Estimated by a model fitted to DFT

ML-predicted r²SCAN+rVV10 predicts that FePd(101) on top of NaScO2(10-14) (remark: this method failed a lab check: work of separation) has a work of separation of 0.8 J/m².

ML-predicted r²SCAN+rVV10 gives Pm-3m ScPd3(111) on P63/mmc GaSe(0001) (remark: this method failed a lab check: work of separation) a work of separation of 1 J/m².

ML-predicted r²SCAN+rVV10 gives GaF3(01-12) on top of LiNbO2(0001) a work of separation of 1.2 J/m².

ML-predicted r²SCAN+rVV10 predicts that Pnma SrRuO3(010) on P-3m1 CaI2(0001) (remark: this method failed a lab check: work of separation) has a work of separation of 0.4 J/m².